# Neural-network predictions

With ML-r2SCAN, we obtain for TaTi2P2 (space group P-1) a total magnetic moment per atom of 0.000 Bohr magnetons per atom.
With ML-r2SCAN+rVV10, we obtain for Li2Zn4SnSe7 (space group Cm) (at 300 K) a four-phonon percentage of the total scattering rate of heat-carrying phonons of 13.7.